Surrogate-model predictions (not first-principles results)

When Al1 Mg3 O6 in P6$_3$22, no. 182 is calculated with ML-DD-RSH-CAM with spin-orbit coupling, the predicted bandgap is 5.5 eV.

When a neutral missing Sc atom ($\mathrm{v_{Sc}}$) in C4 Ni1 Sc3 in Immm, no. 71 (Sc-rich) is calculated with ML-DFT-r2SCAN, the formation enthalpy is 4.2 eV.

When P on S's site in BSBr in Pca21 is calculated with an ML model of the study of a defect (r²SCAN+rVV10, against HSE06's band edges) (remark: further charges may be stable), the mid-gap defect formation energy in the most favourable chemical-potential limit is 1.0 eV.

When Ba5 Be3 Ni2 O10 in I$\bar{4}$2d, no. 122 is calculated with ML-DFT-r2SCAN, the electronic contribution to the dielectric constant from r2SCAN is 4.1.

When the (110) surface of TiCr9NiAs4 in Amm2 is calculated with ML-RPBE, the DFT-RPBE OOH adsorption energy is 2.4 eV.

We ran ML-r²SCAN+rVV10 on MgCd4Se5 in I-4 and found that its E$_f$ is -0.9 eV/atom.

When C$_{10}$H$_{18}$O$_6$Zn in P2$_1$/c, no. 14 is calculated with ML-DFT-r2SCAN, the static dielectric constant κ is 4.0.

When Y diffusion via vacancies in La2 O7 Sb1 Y1 in Imma, no. 74 (ion charge: 2, path: the easiest) is calculated with ML-HSE06 on a learned potential's paths, the diffusion barrier is 2.8 eV.

When a VSi$_2$/ZnO (000$\bar{1}$) Schottky contact is calculated with ML-r²SCAN with HSE06 band edges (remark: this method failed a lab check), the Schottky barrier to the conduction band is -0.1 eV.

When the β-YF3-type YF$_3$ (111)/Bi (0001) interface is calculated with ML-r²SCAN+rVV10 with HSE06 band edges, the Schottky barrier to the conduction band is 4.2 eV.

When Cd2MoNpO8 in Cmmm is calculated with ML-DFT-r2SCAN, the effective mass of holes is 12 mₑ.

We ran an ML model of the study of a defect (r²SCAN, against HSE06's band edges) on a Ga interstitial defect ($\mathrm{Ga_{i}}$) in Ag3 Cu3 P2 Se8 in I$\bar{4}$2m, no. 121 (remark: further charges may be stable) and found that its mid-gap defect formation energy in the most favourable chemical-potential limit is 2.6 eV.

When C$_9$H$_{12}$N$_2$O$_2$S in P2$_1$, no. 4 is calculated with ML-DFT-r2SCAN, the static dielectric constant κ is 3.9.

We ran ML-DFT-r2SCAN on the Ag2 Fe2 Mo1 O6(010) surface in C2/m, no. 12 and found that its surface energy is 0.6 J m⁻².

We ran ML-r²SCAN+rVV10 with HSE06 band edges on Fm-3m TiN(100) on R-3c Al2O3(11-23), fit 2 (remark: this method failed a lab check) and found that its Schottky barrier to the conduction band is 3.6 eV.

When the (001) surface of Sc2ZrO5 in Cmcm (from the bulk band edges) is calculated with ML-DFT-r2SCAN, the ionisation energy is 5.6 eV.